* amorphous Si29Te51S20: ML-r2SCAN+rVV10 (remark: a learned potential made the glass) formation energy per atom (E_form) -0.17 eV/atom
* crystalline MoSn/a-Al2O3 gate stack, with 2 interfacial O atoms per nm²: ML-r²SCAN (remark: a learned potential made the glass) unrelaxed interfacial separation energy per unit area 1.30 J m-2
* interface of β-AlGa0.5In0.5O3 with β-Ga1.75In0.25O3, coherently strained to (−201)-oriented β-Ga2O3: an ML model of a dielectric-dependent hybrid + spin-orbit coupling (remark: this method failed a lab check) Ec(β-In0.25Ga1.75O3) - Ec(β-AlIn0.5Ga0.5O3) -0.33 eV
* cubic CoAl(110) grown on tetragonal BaO2(001), coincidence cell 2: ML-r2SCAN+rVV10 (remark: this method failed a lab check) work of separation W_sep 2.24 J m-2
* ScCo2 on Ge(100): ML-r²SCAN interface energy per unit area 0.33 J m-2
* Sr2AsP3 [Cmce], (010) surface: ML-r²SCAN ionization potential (IP) 2.97 eV
* Fe2Rh5Cu(103) slab [I4/mmm, tetragonal]: ML-r²SCAN vacuum work function 4.58 eV
* a-Sb47Ga42S11: an ML model of a learned potential density (d) 5.23 g/cm^3
* tetragonal Ba2CaWO6(110) grown on cubic InP(110): ML-r2SCAN+rVV10 (remark: this method failed a lab check) work of separation W_sep 0.79 J m-2
* W2Tc(110) slab [I4/mcm, tetragonal]: ML-RPBE RPBE-calculated hydrogen adsorption energy ΔE_H* -0.68 eV
* Mn3CrMo15N15(100) slab [Pm, monoclinic]: ML-BEEF-vdW, on RPBE's structures BEEF-vdW hydrogen adsorption energy E_ads -0.54 eV
* Hf8Zr4In3Ga3N6(0001) slab [P-6m2, hexagonal]: ML-r²SCAN vacuum work function 4.16 eV
* Hf8Mg2Fe5Ni5 [R3m]: ML-r²SCAN plasma energy 2.01 eV
* ordered In0.4Ga0.6N [Pna2_1, orthorhombic]: ML-HSE06 estimated E_gap 1.85 eV
* amorphous Si76Mg24 oxynitride with 37% N: ML-r2SCAN with HSE06's shift (remark: a learned potential made the glass; this method failed a lab check) estimated Tauc gap 5.33 eV
* Ca2Ag3Bi2As2 [Cmcm, orthorhombic]: ML-r²SCAN K0 57 GPa